Properties predicted by machine learning for possibly hypothetical materials

compound  theory  remark  result
melt-quenched amorphous Sb₁₅Si₆Se₇₉  ML-r2SCAN+D3  a learned potential made the glass  predicted band gap Eg excluding band-tail states 1.3 eV
amorphous Sb19Si7Se66S8  ML-r2SCAN+D3  a learned potential made the glass  predicted band gap Eg excluding band-tail states 1.3 eV
melt-quenched amorphous 97SiO₂–3TiO₂ (mol%)  ML-r²SCAN  a learned potential made the glass  predicted E_gap (incl. tail states) 4.5 eV
melt-quenched amorphous Si₀.₆₂Al₀.₃₈O₁.₄₃₁N₀.₂₅₃  ML-r²SCAN  a learned potential made the glass  predicted E_gap (incl. tail states) 3.9 eV